Machine-learning estimates, not calculations

Compound  Space group  System  Functional  Result
rutile GeO2  -  Be at a Ge site paired with Fe on the Ge site  ML-HSE06  binding energy of the complex formed via Be_Ge(0) + Fe_Ge(+1) → Be_Ge–Fe_Ge(+1) 0.88 eV
bixbyite In2O3  Ia-3  nearest-neighbor pair of a missing In atom and a Cu atom occupying an In site  ML-predicted HSE06  pair binding energy (Cu_In(-1) + v_In(0) → Cu_In–v_In(-1)) 1.12 eV
α-Al2O3  R-3c  Be on Al's site next to Ge on Al's site  estimated HSE06  energy gain upon Be_Al(0) + Ge_Al(+1) → Be_Al–Ge_Al(+1) 0.24 eV
zinc-blende AlAs  -  nitrogen at an arsenic site paired with substitutional tellurium on the arsenic sublattice  ML-HSE06  binding energy (positive if they attract) (N_As(0) + Te_As(+1) + 2 e⁻ → N_As–Te_As(-1)) 0.15 eV
bixbyite Y2O3  -  vacancy of Y next to interstitial Na  ML-predicted HSE06  charge-conserving binding energy for v_Y(-3) + Na_i(+1) → v_Y–Na_i(-2) 2.35 eV
zinc-blende SiGe  -  nearest-neighbor pair of an extra, interstitial carbon atom and interstitial beryllium, an ordered alloy  ML-estimated HSE06  binding energy for Be_i(+1) + C_i(0) → Be_i–C_i(+1) 1.68 eV
InGaZnO4  P2/m  Be at an interstitial site immediately neighbouring the Y_Ga substitutional defect, an ordered alloy  ML-estimated HSE06  binding energy (attraction positive) for Y_Ga(0) + Be_i(+2) → Y_Ga–Be_i(+2) 0.19 eV
wurtzite GaN  -  Hf_Ga substitutional defect next to one F atom in place of a host N atom  surrogate HSE06  reaction energy gain for F_N(+2) + Hf_Ga(+1) → F_N–Hf_Ga(+3) -1.07 eV